# Values estimated by a neural network for possibly hypothetical materials

| Compound | Symmetry | Method | Remark | Result |
|---|---|---|---|---|
| Ga$_2$AsP(100) [zincblende (110)] with a PdSb$_2$(100) overlayer | - | ML-r2SCAN+rVV10 with HSE06 band edges | this method failed a lab check | Φ$_{Bp}$ 0.50 eV |
| hexagonal Pb$_4$Mn$_3$O$_{15}$B$_3$C | No. 173 | ML-DFT-HSE06 | - | optical birefringence 0.058 |